# Estimates from a network trained on simulations for known or invented materials

ML-r²SCAN run on Ca3ErPd4 (space group Im-3m), (100) surface finished: WF = 3.4 eV
ML-r²SCAN run on Au3Ge2Si3P6 (space group I-43m) (remark: without LO-TO splitting) finished: top zone-centre optical mode = 465 cm-1
ML-r²SCAN run on LaGeRh (space group I41md), neutral Ge vacancy, Ge-rich finished: E_f = 2.7 eV
ML-r²SCAN run on Ca3Au on a-HfSiO4, with 4.5 interfacial O atoms per nm² (remark: a learned potential made the glass; this method failed a lab check) finished: effective workfunction Φ_eff = 3.8 eV
ML-r²SCAN run on Sr4Zn3Si20 (space group Pm-3n) finished: predicted bandgap = 0.0 eV
ML-r2SCAN+rVV10 run on BaSb3Bi2 (space group C2/m) finished: formation energy from the elements = -0.4 eV per atom
ML-r2SCAN+rVV10 run on Bi2Na2K3Rb (space group P3m1) finished: bulk modulus B_0 = 13 GPa
ML-r2SCAN with HSE06 band edges run on PdSb on Si(001) (remark: this method failed a lab check) finished: electron Schottky barrier = 0.6 eV
ML-r2SCAN with HSE06 band edges run on AuSn/Si(111) interface, with interfacial Mo (remark: this method failed a lab check) finished: electron Schottky barrier = 0.6 eV
an ML model of a dielectric-dependent hybrid + spin-orbit coupling run on K0.5Ag0.5Nb0.75Sb0.25O3/NaSb0.5Nb0.5O3 heterojunction, pseudomorphic on SrHf0.5Sn0.5O3(001) (remark: this method failed a lab check) finished: valence-band edge of K0.5Ag0.5Nb0.75Sb0.25O3 above that of NaNb0.5Sb0.5O3 = 0.4 eV
ML-r²SCAN run on Ti2Er2O7 (space group P42/nmc) finished: static dielectric constant = 92
ML-r²SCAN run on Si0.8Zr0.2O1.41N0.4 glass (remark: a learned potential made the glass) finished: low-frequency dielectric constant = 7.0